Estimates, from a fitted model

# ML-estimated conductivity effective mass of electrons [m₀]; ML-estimated rigidity modulus [GPa]; ML-estimated band gap [eV]; ML-estimated formation enthalpy [eV/atom]
Al$_3$As$_6$Cd$_9$GaSb$_4$ 0.086 24.0 0.77 -0.22
Al2CdGaAgS6 0.274 21.7 3.2 -0.98